Estimates, from a fitted model

For each compound: ML-estimated incompressibility [GPa]; ML-estimated Debye temperature [kelvin]
In$_{0.539}$V$_{2.94}$Cr$_{0.06}$Se$_{4}$: 76 279
NbAsO$_{4}$ [P2$_{1}$/m, No. 11]: 58 362
Fe$_{1.4}$Ti$_{1.6}$O$_{4}$: 160 520
SbS$_{2}$: 29 218
PtBr$_{2}$: 19 123
Bi$_{0.12}$Sc$_{1.88}$S$_{3}$: 72 386
Ru$_{3}$InLu$_{3}$O$_{12}$: 190 430
NaAs: 26 242
Fe$_{0.9}$Cl$_{0.1}$: 120 390
Co$_{3}$Ga$_{2}$Cs$_{12}$Sb$_{9}$: 17 122
NiH$_{2}$ClO$_{5}$: 38 387
Ba$_{0.8}$La$_{0.2}$FeO$_{2.833}$: 140 438
Mg$_{0.49}$Ti$_{0.0189}$Fe$_{0.483}$V$_{0.0081}$O: 160 603
Fe$_{4}$Ta$_{2}$GeSe$_{10}$: 44 219
K$_{0.68}$Cs$_{1.32}$BaC$_{2}$O$_{6}$: 32 216
KPrGe2O6: 80 411
InCO$_{3}$F: 68 368
Fe$_{3}$Se: 100 278
Si$_{6}$Se: 69 461
Co$_{5}$C$_{2}$Pd$_{5}$: 210 326
Ti$_{2}$Sm$_{5}$H$_{9}$O$_{16}$: 100 429
AgMnZr: 110 278
Sn$_{10}$Mn$_{3}$: 56 223
NbAlRu$_{1.4}$Fe$_{0.6}$ [Fm$\bar{3}$m, No. 225]: 240 482
Ti$_{0.84}$V$_{0.16}$O$_{2}$ [C2/m, No. 12]: 200 686
Lu$_{4}$I$_{6}$O: 29 139
VClSb: 40 227
Fe$_{2}$Tb$_{3}$C$_{6}$: 150 430
CuMnF$_{4}$: 80 366
CoNa2NO5: 40 343
Sr$_{3}$O: 18 158
TiZrNbSc: 90 259